# Predictions of a model fitted to DFT for known or invented materials

- SnGaCu2Ba (P4/nmm, no. 129): ML-r2SCAN specific heat capacity at constant volume c_V (T = 298 K) 0.269 kJ/(kg K)